crystal  symmetry  functional  result
MnTiO4  Cmmm  ML-PBEsol+U, on the structure from r²SCAN+U  ε∞ 9.9
Cs3NbS4  Pnma  ML-HSE  ε∞ 3.52
SrCaNp2O8  P2/c  ML-r²SCAN  clamped-ion permittivity ε∞ computed with the r2SCAN functional 4.76
Be2Si2AsP3  C2  ML-r²SCAN  ε∞ 9.0